{"formula": "Sc6Sb3Se2S", "sg": "C2/m", "xc": "ML-r2SCAN+rVV10", "interband part of Im ε(ω) at a photon energy of 0.75 eV": 12.9}
{"formula": "osmium (0001)/silicon carbide (10−10) (4H structure) interface", "xc": "ML-r2SCAN+rVV10", "remark": "this method failed a lab check", "equilibrium contact angle [degrees]": 89}
{"formula": "Cmc21 Al4CO4(110) on P-4m2 CdZnTe2(100) [zincblende (110)]", "xc": "ML-r2SCAN+rVV10 with HSE06 band edges", "Ec(film) - Ec(substrate) [eV]": 1.74}
{"formula": "Mn3HfO8", "sg": "P63mc", "xc": "ML-r2SCAN+U and HSE06", "strongest infrared line wavenumber [1/cm]": 470}